Machine-learning estimates for real and hypothetical materials (not simulated directly):

We ran ML-r2SCAN with spin–orbit coupling on rhombohedral Cu3K2CsAs2 in R-3m, no. 166 and found that its spin splitting ΔCB is 0.0 meV.

When hexagonal Mo5La in P6/mmm, no. 191 is calculated with ML-r2SCAN, the F_vib(100 K) is 24.6 meV per atom.

When rhombohedral Sc3RbO5 in R32, no. 155 is calculated with ML-r2SCAN, the e⁻ polaron eff. mass is 3.32 m₀.

When trigonal Au2KCsTe2 in P-3m1, no. 164 is calculated with ML-r2SCAN+rVV10, the DOS at the Fermi level is 0.0217 per eV per atom.